Estimates, from a fitted model

Columns: ML-estimated band gap [eV]; ML-estimated Debye temperature θ_D [kelvin]
Ca2O7Pd3Sn: 1.49 400
Ca13B6H8N12: 3.83 460
C4CuN4Sr: 3.85 210
NaSn1.8Ge0.2As2: 0.68 210
N2SiSn: 2.59 490
HgMgMn2Se4: 1.87 190
Ge2V2O9: 2.70 450
Cr2Te9Tl3Y3: 0.42 160
K0.95Na0.05O2: 1.73 240
Ba2EuF6: 3.84 260
BaSmCuSe3: 1.91 220
LaYb0.94Er0.06O3: 4.07 380
Cs2AgAuBr3.76I2.24: 1.36 110
Be0.1Zn0.9S: 3.79 360
Ba2NaNi3S5: 0.62 280
Cu3PS1.41Se2.59 (No. 31): 1.63 290